Values estimated by a neural network:

## Zr4N3 (R3m), (11-20) surface
ML-r2SCAN results
DFT-r2SCAN adsorption energy of atomic hydrogen: -1.25 eV

## Bi3CuS5(101) surface (C2/m, No. 12)
ML-RPBE results
adsorption energy of OH calculated with the RPBE functional: 0.63 eV